Estimates for ideal, clean interfaces

Crystal, Method, Remark, Work of separation [J m⁻²]
TaIr3(100)/ZnGa2O4(100) stack, estimated r2SCAN+rVV10, this method failed a lab check: work of separation, 3.12
Pm-3m YPd3(100) on Fm-3m PbTe(100), estimated r2SCAN+rVV10, this method failed a lab check: work of separation, 1.81